Estimated by a model fitted to DFT

A nearest-neighbor pair of the Sn vacancy and an As atom occupying a Sn site in litharge-type SnO was studied in ML-estimated HSE06, where its binding energy for all-neutral constituents equals 1.21 eV.